A fitted model's guesses for real and hypothetical materials (not simulated directly).

At the ML-DFT-HSE06 level, zirconium incorporated on the scandium sublattice (ZrSc) in monoclinic BaSc2Si3O10 in P21/m (remark: further charges may be stable) shows a (1+/0) charge transition level above the VBM of 5.57 eV.
At the ML-DFT-r2SCAN level, crystalline RuTi/a-Al2O3 (remark: a learned potential made the glass; this method failed a lab check) shows an EWF of 4.12 eV.
According to ML-r2SCAN and r2SCAN+rVV10, MgCaS2 in I-42d has an ε∞ of 3.70.
At the ML-DFT-r2SCAN level, CaAl6Si3Sn3Au7 in Pm shows an ωp of 4.21 eV.
At the ML model of the study of adsorption in HSE06+D4 (starting from r2SCAN's structures) level, an orthorhombic Ta2Ir7(010) slab in Pmm2 shows a hydrogen adsorption energy E_ads at the HSE06-D4 level of -1.03 eV.
At the ML-r2SCAN+rVV10 level, amorphous Hf74Zr26 at 2.610 g/cm³ (remark: a learned potential made the glass) shows a Young's modulus of elasticity of 94 GPa.
According to ML-r2SCAN+rVV10, tetragonal ScSbSe in P4/nmm has an ωp of 5.02 eV.
According to ML-HSEsol, Rb8Na4In4Sb7As in P-1 has an ε∞ of 7.17.
At the ML-DD-RSH-CAM level, interstitial bromine (Br(i)) in orthorhombic Cs6AsBr3 in Ibca (remark: further charges may be stable) shows a (0/1-) charge transition level above the VBM of 1.12 eV.
According to ML-r2SCAN with HSE06's shift, amorphous Nb89Fe11 oxide (remark: a learned potential made the glass; this method failed a lab check) has a predicted Tauc gap of 4.06 eV.
According to ML-r2SCAN+rVV10, Ti3Rh3SnP2 in P-62m has a B0 of 199 GPa.
At the ML-DFT-r2SCAN level, a monoclinic CuMoO4(20-1) slab in P2/c shows an IP of 7.22 eV.